Estimated by a model fitted to DFT

Calculations on Cl on Ge's site next to a vacancy of Ge in diamond-cubic Ge (space group Fd-3m) with surrogate HSE06 yield a binding energy of the complex (> 0 is attractive) for neutral defects of 3.61 eV.
With ML-predicted HSE06, we obtain for the Cr<sub>i</sub>–As<sub>O</sub> complex in HfZrO<sub>4</sub> (space group Pc) (alloy with ordered site occupancy) a binding energy of the complex (> 0 is attractive) for (As<sub>O</sub>-Cr<sub>i</sub>)<sup>+</sup> from As<sub>O</sub><sup>-</sup> + Cr<sub>i</sub><sup>2+</sup> of 1.26 eV.
Calculations on the Ni<sub>i</sub>–Ti<sub>W</sub> complex in 2H-WS<sub>2</sub> with estimated HSE06 yield a binding energy of the complex (> 0 is attractive) for (Ti<sub>W</sub>-Ni<sub>i</sub>)<sup>0</sup> from Ti<sub>W</sub><sup>-</sup> + Ni<sub>i</sub><sup>+</sup> of 0.92 eV.
Calculations on Ca on Hf's site next to P on Hf's site in monoclinic HfO2 (space group P21/c) with estimated HSE06 yield a binding energy of the complex (> 0 is attractive) for (Ca<sub>Hf</sub>-P<sub>Hf</sub>)<sup>2+</sup> from Ca<sub>Hf</sub><sup>0</sup> + P<sub>Hf</sub><sup>+</sup> + h⁺ of 1.17 eV.
With surrogate HSE06, we obtain for the Pd<sub>Si</sub>–C<sub>Si</sub> complex in Si a binding energy of the complex (> 0 is attractive) for (C<sub>Si</sub>-Pd<sub>Si</sub>)<sup>-</sup> from C<sub>Si</sub><sup>0</sup> + Pd<sub>Si</sub><sup>-</sup> of 0.52 eV.
With ML-predicted HSE06, we obtain for F on As's site next to Si on Ga's site in zinc-blende GaAs (space group F-43m) a binding energy of the complex (> 0 is attractive) for (F<sub>As</sub>-Si<sub>Ga</sub>)<sup>3+</sup> from F<sub>As</sub><sup>2+</sup> + Si<sub>Ga</sub><sup>+</sup> of -0.27 eV.
Calculations on the La<sub>Ga</sub>–Cl<sub>O</sub> complex in monoclinic Ga<sub>2</sub>O<sub>3</sub> with ML-predicted HSE06 yield a binding energy of the complex (> 0 is attractive) for neutral defects of 0 eV.
With surrogate HSE06, we obtain for the N<sub>i</sub>–H<sub>i</sub> complex in monoclinic ZrO<sub>2</sub> (space group P2<sub>1</sub>/c) a binding energy of the complex (> 0 is attractive) for (H<sub>i</sub>-N<sub>i</sub>)<sup>3-</sup> from H<sub>i</sub><sup>-</sup> + N<sub>i</sub><sup>2-</sup> of -0.13 eV.
With ML-estimated HSE06, we obtain for the Cr<sub>i</sub>–Na<sub>Mg</sub> complex in MgO a binding energy of the complex (> 0 is attractive) for neutral defects of 5.44 eV.
Calculations on the Li<sub>i</sub>–Al<sub>Si</sub> complex in Si<sub>2</sub>N<sub>2</sub>O (space group Cmc2<sub>1</sub>) with ML-HSE06 yield a binding energy of the complex (> 0 is attractive) for neutral defects of 6 eV.
Calculations on the C<sub>Ge</sub>–As<sub>Ge</sub> complex in rutile GeO<sub>2</sub> (space group P4<sub>2</sub>/mnm) with estimated HSE06 yield a binding energy of the complex (> 0 is attractive) for (As<sub>Ge</sub>-C<sub>Ge</sub>)<sup>+</sup> from As<sub>Ge</sub><sup>+</sup> + C<sub>Ge</sub><sup>0</sup> of 0.33 eV.
With ML-estimated HSE06, we obtain for the Sn<sub>C</sub>–Si<sub>C</sub> complex in diamond (C) a binding energy of the complex (> 0 is attractive) for neutral defects of -3.18 eV.
With surrogate HSE06, we obtain for the Li<sub>i</sub>–Zn<sub>In</sub> complex in InP a binding energy of the complex (> 0 is attractive) for (Zn<sub>In</sub>-Li<sub>i</sub>)<sup>0</sup> from Zn<sub>In</sub><sup>-</sup> + Li<sub>i</sub><sup>+</sup> of 0.45 eV.
With estimated HSE06, we obtain for the K<sub>i</sub>–P<sub>Si</sub> complex in zinc blende SiGe (space group F-43m) (alloy with ordered site occupancy) a binding energy of the complex (> 0 is attractive) for (P<sub>Si</sub>-K<sub>i</sub>)<sup>2+</sup> from P<sub>Si</sub><sup>+</sup> + K<sub>i</sub><sup>+</sup> of -0.34 eV.
Calculations on the Ni<sub>i</sub>–Mn<sub>i</sub> complex in 4H-SiC with ML-estimated HSE06 yield a binding energy of the complex (> 0 is attractive) for (Mn<sub>i</sub>-Ni<sub>i</sub>)<sup>+</sup> from Mn<sub>i</sub><sup>+</sup> + Ni<sub>i</sub><sup>0</sup> of 0.89 eV.
With ML-predicted HSE06, we obtain for the Si<sub>B</sub>–N<sub>B</sub> complex in h-BN a binding energy of the complex (> 0 is attractive) for neutral defects of 1.08 eV.